Compound & Symmetry & Method & Result \\
\hline
Cd2BAsSeS & P3m1 & ML-r2SCAN & electronic permittivity by r2SCAN 7.44 \\
RbLa2H3SO6 & P-1, No. 2 & ML-HSE06 & electronic permittivity 3.03 \\
samarium zirconium oxide (Sm2ZrO5) & C2, No. 5 & ML-HSE06 & electronic permittivity 3.74 \\
Ca2In3O9 & Pc & ML-HSE06 & electronic permittivity 3.68 \\
Sr3Ti3MnSi2O15 & Cc, No. 9 & ML-r2SCAN+U and HSE06 & electronic permittivity 4.09 \\
Ca2LaAsO6 & Pc, No. 7 & ML-HSE06 & electronic permittivity 3.68 \\
Ba3Y3U2MoO15 & Cm, No. 8 & ML-HSE06 & electronic permittivity 4.32 \\
NaMgZn2InS5 & P2_1/m, No. 11 & ML-r2SCAN & electronic permittivity by r2SCAN 5.17 \\
MgGe2B2O8 & P-1, No. 2 & ML-PBE0 & electronic permittivity 3.14 \\
Mg3Al10C2S14 & Cm & ML-r2SCAN and r2SCAN+rVV10 & electronic permittivity 4.67 \\
Ba5CdSb2P2 & Cmc2_1, No. 36 & ML-r2SCAN and r2SCAN+rVV10 & electronic permittivity 8.7 \\
SrMgCuSnAs3 & P-1, No. 2 & ML-HSE06 & electronic permittivity 11.1 \\
beryllium indium selenide (Be3In2Se6) & C2/m, No. 12 & ML-r2SCAN & electronic permittivity by r2SCAN 7.12 \\
calcium manganese aluminum oxide (CaMnAl2O6) & P6_3, No. 173 & ML-HSE06, on the structure from r2SCAN+U & electronic permittivity 3.67 \\
SnTeSe & I212121 & ML-r2SCAN & electronic permittivity by r2SCAN 8.3 \\
Ag2Ga2Se3O & C2, No. 5 & ML-r2SCAN & electronic permittivity 7.15 \\
KMgSb & P4/nmm & ML-r2SCAN and r2SCAN+rVV10 & electronic permittivity 6.62 \\
vanadium tin sulfide (V4SnS8) & P-4m2, No. 115 & ML-r2SCAN & electronic permittivity 10.9 \\
KNbB2O6 & Cmc2_1, No. 36 & ML-r2SCAN and r2SCAN+rVV10 & electronic permittivity 3.08 \\
lithium nickel oxide (Li5NiO3) & Cccm, No. 66 & ML-r2SCAN & electronic permittivity by r2SCAN 4.04 \\
Mg2NCl (magnesium nitride chloride) & R-3m, No. 166 & ML-HSE06 & electronic permittivity 4.00 \\
AgAsO2 & Pbca, No. 61 & ML-r2SCAN & electronic permittivity by r2SCAN 4.46 \\
Ba2In2O5 (barium indate) & C2/c, No. 15 & ML-HSE06 & electronic permittivity 3.96 \\
calcium chromium copper oxide (CaCr6Cu2O21) & P1, No. 1 & ML-HSE06 & electronic permittivity 3.57 \\